Machine-learning estimates, not calculations

crystal  case  theory  remark  result
alpha-Al2O3  Y at a site normally held by Al adjacent to O substituting for Al  estimated HSE06  shallow levels aren't counted  transition level above valence band (+3/+2) 0.34 eV
3C-SiC  Sc on the Si sublattice and one Al atom in place of a host Si atom on neighbouring sites  ML-HSE06  shallow levels aren't counted  ε(0/-1) − E_V 0.44 eV